* magnesium germanium diphosphide (MgGeP₂) in I-42d, P monovacancy: ML-DD-RSH-CAM (remark: further charges may be stable) acceptor level (0/-1) above Ev 1.20 eV
* LiS₂Y in Fd-3m: ML-HSEsol static relative permittivity 19.3